Learned estimates of DFT results:

formula  space group  method  E_form [eV per atom]
triclinic intermetallic Pd3W5Ag2  P-1  ML-r²SCAN  0.1
ScW2N4  P-3m1  ML-HSE06  -0.7
trigonal TlCeMo2O8 (thallium cerium molybdenum oxide)  P-3m1  ML-r²SCAN+U  -2.3
hexagonal Hf4AsCd2N2  P63/mmc  ML-r²SCAN  -1.1